Estimates, from a fitted model

# ML-estimated formation enthalpy [eV/atom]; ML-estimated bulk modulus [gigapascals]; ML-estimated Debye temperature [kelvins]
Zn(ClO3)2 | -0.42 20.9 270
Eu2Os | -0.05 34.5 140
SiNb2 | -0.61 193 480
Cu2SnO3 (space group Cc) | -1.1 95 300
CsRh2Se4 | -0.68 45.1 180
BiS0.12Se0.88I | -0.36 23.2 130
CaH2WO5 | -2.2 54 340
Cs6Se2W4S9 | -1.1 19.7 140
EuTl (space group Fd-3m) | -0.55 33.1 140
NaZnAsO4 | -1.8 48.6 330
PO | -1.6 12.5 300
Cd2P3Se9 (space group P-1, No. 2) | -0.32 24.9 160
Mg(ClO3)2 | -0.68 21.3 310
YRh3 | -0.52 164 300
K3GdO3 | -2.3 47.0 290
Li2Cu3Si4P4H20O12 | -1.2 33.0 400